amorphous Ba-P-Nb-O (cation ratio Ba:P:Nb = 72:15:13)
functional: ML-r2SCAN with HSE06's shift
remark: a learned potential made the glass; this method failed a lab check
estimated optical gap E_opt from Tauc extrapolation: 4.49 eV

amorphous Ta85Zn15 oxide
functional: ML-r2SCAN with HSE06's shift
remark: a learned potential made the glass; this method failed a lab check
estimated optical gap E_opt from Tauc extrapolation: 4.68 eV

amorphous Si52Co22Al15Sr11 oxynitride with 44% N
functional: ML-r2SCAN with HSE06's shift
remark: a learned potential made the glass; this method failed a lab check
estimated optical gap E_opt from Tauc extrapolation: 3.90 eV

amorphous Li-Nb-Ta-O (cation ratio Li:Nb:Ta = 55:39:6)
functional: ML-r2SCAN with HSE06's shift
remark: a learned potential made the glass; this method failed a lab check
estimated optical gap E_opt from Tauc extrapolation: 4.41 eV